Surrogate-model predictions

A pair made of a niobium-on-zirconium substitution and a selenium-on-oxygen substitution in monoclinic ZrO2 in P21/c, No. 14 was studied in ML-estimated HSE06 (remark: shallow levels aren't counted), where its (−2/−1) level relative to the valence band maximum equals 5.21 eV. Within surrogate HSE06, Ga on C's site next to Sn on Si's site in 4H-SiC in P63mc (remark: shallow levels aren't counted) is found to have a (−1/0) level relative to the valence band maximum of 1.43 eV.